Estimates for ideal, clean interfaces

crystal, functional, remark, result
Pnma GeS(001) on Pna21 MgSiN2(010), surrogate r2SCAN+rVV10, -, separation work 0.74 J m⁻²
NdZn(111)/Pt3Te4(0001) stack, surrogate r2SCAN+rVV10, -, separation work 2.06 J m⁻²
I-42d CuGaS2(110) on Pm-3m CsBr(110), surrogate r2SCAN+rVV10, -, separation work 0.35 J m⁻²
Pd2Ge(10-10)/TaRu(101) stack, surrogate r2SCAN+rVV10, -, separation work 3.86 J m⁻²
hexagonal copper aluminum oxide (10-10)/zinc indium selenide (100) stack, surrogate r2SCAN+rVV10, -, separation work 0.67 J m⁻²
Ba2ZrO4(001)/potassium zinc fluoride (100) stack, surrogate r2SCAN+rVV10, -, separation work 2.13 J m⁻²
calcium hydride iodide (001)/potassium hydride (100) stack, surrogate r2SCAN+rVV10, -, separation work 0.18 J m⁻²
strontium oxide (001) with a beryllium(0001) overlayer, surrogate r2SCAN+rVV10, this method failed a lab check: a work of adhesion's change between two substrates, ideal work of separation (W_sep) 0.75 J m⁻²
tetragonal molybdenum dioxide (100)/niobium(110) stack, surrogate r2SCAN+rVV10, -, separation work 3.42 J m⁻²
NdCd(111)/gadolinium aluminate (110) stack, surrogate r2SCAN+rVV10, this method failed a lab check: work of separation, separation work 1.87 J m⁻²
cadmium(10-11)/calcium chromate (101) stack, surrogate r2SCAN+rVV10, this method failed a lab check: work of separation, separation work 0.62 J m⁻²
titanium digermanide (010)/nickel bromide (0001) stack, surrogate r2SCAN+rVV10, this method failed a lab check: work of separation, separation work 0.33 J m⁻²
niobium diantimonide (20-1)/rubidium hexachloroplatinate (100) stack, surrogate r2SCAN+rVV10, this method failed a lab check: work of separation, separation work 0.23 J m⁻²
Nb3Al2C(110)/cubic cadmium sulfide (110) stack, surrogate r2SCAN+rVV10, this method failed a lab check: work of separation, separation work 1.98 J m⁻²
SrN6(011)/sodium bifluoride (01-12) stack, surrogate r2SCAN+rVV10, -, separation work 0.43 J m⁻²
hafnium digermanide (021)/YPt3(110) stack, surrogate r2SCAN+rVV10, -, separation work 3.86 J m⁻²